Estimates from a network trained on simulations for real and hypothetical materials:

Calculations on N substituting for O (N_O) in La2BaO4 (space group Fd-3m, #227) (in the growth that favours it most) with ML-r²SCAN with HSE06 band edges (remark: further charges may be stable) yield a midgap formation energy of 1.64 eV.
Calculations on La11Co3Ag3Rh2 (space group F-43m) with ML-r2SCAN yield a bulk modulus B0 of 47.6 GPa.
Calculations on a PtBi/AlN (10-10) stack with ML-r²SCAN with HSE06 band edges (remark: this method failed a lab check) yield a barrier height ΦBn of 3.31 eV.
With ML-r²SCAN with HSE06 band edges, we obtain for Ta2AlC on Si(111), with segregated B (remark: this method failed a lab check) a barrier height ΦBn of 0.43 eV.
Calculations on an In0.1875Al0.375Ga0.4375As/GaAs0.875Sb0.125 heterostructure, strained to GaAs (001) with ML-HSE06 + SOC (remark: this method failed a lab check) yield a valence band offset Ev(In0.1875Al0.375Ga0.4375As) − Ev(GaAs0.875Sb0.125) of -0.35 eV.
With ML-r2SCAN, we obtain for SiO2/HfO2 (amorphous, oxide dipole layer with Ho/V = 75/25) (remark: a learned potential made the glass; this method failed a lab check; the HfO2 is largely crystalline) a threshold voltage shift of -0.262 V.
Calculations on a-Al2O3-TiO2-HfO2 (36.9 mol% TiO2 and 21.3 mol% HfO2, balance Al2O3) with ML-r²SCAN with HSE06's shift (remark: a learned potential made the glass; this method failed a lab check) yield a predicted Tauc band gap of 4.35 eV.
Calculations on K substituting for Cs (K_Cs) in CsSbH2Cl8 (space group P-1, #2) with ML-HSE06 (remark: further charges may be stable) yield an acceptor level (0/-1) above Ev of 3.30 eV.
With ML-r²SCAN+rVV10, we obtain for I41/amd LuVO4(110) on P63/mmc V2GaC(0001) (remark: this method failed a lab check) a separation work of 2.86 J/m2.
Calculations on amorphous La57Al26Hf17 oxide with ML-r²SCAN+rVV10 (remark: a learned potential made the glass) yield a formation energy per atom of -3.63 eV/atom.
With ML-r2SCAN, we obtain for Mo3S7Br4 (space group C2/m, #12) a shear modulus of 9.5 GPa.
With ML-r²SCAN+rVV10 with HSE06 band edges, we obtain for C2/c ZrMo2O8(20-1) on F-43m InP(100), fit 2 a valence band offset Ev(ZrMo2O8) − Ev(InP) of -3.32 eV.